These calculated values have been blurred a little, so none is exact

compound  system  method  remark  binding energy (positive if they attract) (C_O(+3) + Cu_i(+2) → C_O–Cu_i(+5)) [eV]
sapphire (Al₂O₃)  interstitial Cu atom next to C replacing O (Cuᵢ–C(O))  approximate HSE06  C_O–Cu_i(+5) can rearrange into a lower defect; C_O–Cu_i(+5) may not be converged; the host may rearrange around C_O–Cu_i(+5); a level of C_O–Cu_i may be missing  -0.97